Estimated by a model fitted to DFT

Fd-3m LaPt2(100) on P63/mmc Zr(0001)
functional: ML-r2SCAN+rVV10
work of separation: 3.57 J/m²

AlAs(110) [F4̄3m]/LaOF(101) [P4/nmm]
functional: ML-r2SCAN+rVV10
work of separation: 0.8 J/m²

TmAu(100) [Pm3̄m]/Sr₃GeO(010) [Pnma]
functional: ML-r2SCAN+rVV10
remark: this method failed a lab check: work of separation
work of separation: 1.68 J/m²

R-3 CaMgC2O6(10-14) on P63/mmc Na3Sb(0001)
functional: ML-r2SCAN+rVV10
work of separation: 0.52 J/m²

P-6m2 WC(10-10) on Pm-3m LaCd(111)
functional: ML-r2SCAN+rVV10
work of separation: 2.87 J/m²

BeTe(111)A [F4̄3m]/CuBr(111)A [F4̄3m]
functional: ML-r2SCAN+rVV10
work of separation: 1.15 J/m²

Y₄C₅(100) [Pbam]/RbHoSe₂(0001) [R3̄m]
functional: ML-r2SCAN+rVV10
remark: this method failed a lab check: work of separation
work of separation: 0.39 J/m²

Ta₃N₅(110) [Cmcm]/CaMnO₃(010) [Pnma]
functional: ML-r2SCAN+rVV10
work of separation: 2.14 J/m²

CoSn(0001) [P6/mmm]/Pb(111) [Fm3̄m]
functional: ML-r2SCAN+rVV10
work of separation: 2.05 J/m²

Y₂C(101̄4) [R3̄m]/LaZn₅(101̄0) [P6/mmm]
functional: ML-r2SCAN+rVV10
work of separation: 2.15 J/m²

YPd₃(111) [Pm3̄m]/Ba₃V₂O₈(0001) [R3̄m]
functional: ML-r2SCAN+rVV10
remark: this method failed a lab check: work of separation
work of separation: 1.2 J/m²

Os(0001) on RuO₂(110)
functional: ML-r2SCAN+rVV10
remark: this method has passed no lab check, and failed one on pairs that react
work of separation: 2.5 J/m²

Rh(111) on MgGa₂O₄(001)
functional: ML-r2SCAN+rVV10
remark: this method failed a lab check: a work of adhesion's change between two substrates
work of separation: 1.18 J/m²

Cu(110) [Fm3̄m]/Ga₂O₃(011̄2) [R3̄c]
functional: ML-r2SCAN+rVV10
remark: this method failed a lab check: work of separation
work of separation: 1.45 J/m²

YNiSb(110) [F4̄3m]/CuAlS₂(110) [I4̄2d]
functional: ML-r2SCAN+rVV10
work of separation: 1.15 J/m²

Y(0001) on LaGaO3(120) (orthorhombic perovskite structure)
functional: ML-r2SCAN+rVV10
remark: this method failed a lab check: a work of adhesion's change between two substrates
work of separation: 2.86 J/m²

Ti₂O(011̄1) [P3̄m1]/LuS(100) [Fm3̄m]
functional: ML-r2SCAN+rVV10
work of separation: 1.48 J/m²

Ni₃Se₂(011̄2) [R32]/ZnTe(110) [F4̄3m]
functional: ML-r2SCAN+rVV10
remark: this method failed a lab check: work of separation
work of separation: 0.98 J/m²

Ag(110) [Fm3̄m]/BeSe(110) [F4̄3m]
functional: ML-r2SCAN+rVV10
remark: this method failed a lab check: work of separation
work of separation: 0.68 J/m²

Ac(111) [Fm3̄m]/Sc₅Si₃(0001) [P6₃/mcm]
functional: ML-r2SCAN+rVV10
work of separation: 2 J/m²

Co₂B(110) [I4/mcm]/WTe₂(001) [Pmn2₁]
functional: ML-r2SCAN+rVV10
work of separation: 1.79 J/m²

Sn(100) on HfSi2(101) (C49 structure)
functional: ML-r2SCAN+rVV10
remark: this method has passed no lab check, and failed one on pairs that react
work of separation: 1.53 J/m²

Fe(100) [Im3̄m]/Ag₂F(011̄1) [P3̄m1]
functional: ML-r2SCAN+rVV10
work of separation: 2.33 J/m²

LaS(100) [Fm3̄m]/LaRh(010) [Cmcm]
functional: ML-r2SCAN+rVV10
work of separation: 1.48 J/m²

P6/mmm BaAg5(11-21) on P63/mmc Re(10-11)
functional: ML-r2SCAN+rVV10
work of separation: 2.74 J/m²

Zr₂Ni(110) [I4/mcm]/FeAs₂(001) [Pnnm]
functional: ML-r2SCAN+rVV10
remark: this method failed a lab check: work of separation
work of separation: 4.26 J/m²

PrHg(110) [Pm3̄m]/TaB(111) [Cmcm]
functional: ML-r2SCAN+rVV10
work of separation: 2.55 J/m²

Ir(100) [Fm3̄m]/NbTe₂(201̄) [C2/m]
functional: ML-r2SCAN+rVV10
work of separation: 2.01 J/m²

V₃B₂(201) [P4/mbm]/Cu(110) [Fm3̄m]
functional: ML-r2SCAN+rVV10
work of separation: 3.87 J/m²

Mg(0001) [P6₃/mmc]/PrMg(110) [Pm3̄m]
functional: ML-r2SCAN+rVV10
work of separation: 1.48 J/m²

Ac(111) [Fm3̄m]/CuBS₂(101) [I4̄2d]
functional: ML-r2SCAN+rVV10
remark: this method failed a lab check: work of separation
work of separation: 1.95 J/m²

Na(110) on MoO₂(1̄01)
functional: ML-r2SCAN+rVV10
remark: this method has passed no lab check, and failed one on pairs that react
work of separation: 1.38 J/m²